Machine-learning estimates, not calculations

Crystal; Method; Remark; W_sep [J/m^2]
cubic ZrN (100) deposited on cubic Li3Sb (100); estimated r²SCAN+rVV10; this method failed a lab check: work of separation; 1.43
fcc Ag (111) deposited on chalcopyrite AgAlTe2 (110); estimated r²SCAN+rVV10; this method failed a lab check: work of separation; 0.93